Estimates, from a fitted model

compound | ML-estimated lattice contribution to the thermal conductivity [W/(m K)]
EuLiAs = 2.4
AgAlBa₂S₄ = 0.77
FeRh3 (P42/mnm) = 11
BiCuSN = 2.9
HfBaSb₂ = 2.5
SiZnSb₂ = 11
MnLa₂Se₄ = 1.2
Cs6Ba5In2Sb6As14 = 0.54